amorphous 23.8Ga2O3-37.8SnO2-16.1In2O3-22.4ZnO (mol%) by ML-r2SCAN+rVV10 (remark: a learned potential made the glass) → average cation coordination number 5.2
amorphous Al48Hf25Si23Ti4 oxide by ML-r2SCAN+rVV10 (remark: a learned potential made the glass) → average cation coordination number 4.9
amorphous Si62Al22Zr11B5 oxynitride with 85% N by ML-r2SCAN+rVV10 (remark: a learned potential made the glass) → average cation coordination number 4.2
amorphous Si0.79B0.21O0.33N1.044 by ML-r2SCAN+rVV10 (remark: a learned potential made the glass) → average cation coordination number 3.8